# Surrogate-model predictions for possibly hypothetical materials

[ML-r2SCAN] Y20Al5In6Ag9 in Pmm2, No. 25: states at the Fermi level = 0.61 per eV per atom